Estimated by a model fitted to DFT

S_int [+2] in cuprite Cu2O was studied in estimated HSE06, where its long-range migration barrier equals 0.79 eV.